## Li5AlF8 (P4332)
ML-r²SCAN results
predicted electronic band gap Eg with SOC included: 8.14 eV

## Cs2SrPaSe4 (P2/m)
ML-r²SCAN+rVV10 results
predicted electronic band gap Eg with SOC included: 0.61 eV

## U3Ni (I4/mcm)
ML-r²SCAN results
predicted electronic band gap Eg with SOC included: 0.00 eV

## BaZnIn2Sn (Imm2)
ML-r²SCAN results
predicted electronic band gap Eg with SOC included: 0.00 eV